Machine-learning estimates, not calculations

Q: What does ML-HSE06 give for a vacancy of O next to interstitial Fe in HfO2 (space group Pca21) (remark: shallow levels aren't counted)?
A: The (-1/-2) level measured from the valence band maximum is 5.26 eV.

Q: What does surrogate HSE06 give for substitutional F on the C site as a nearest neighbour of B at a site normally held by Si in 4H-SiC (space group P63mc)?
A: The binding energy of the neutral pair is 4.21 eV.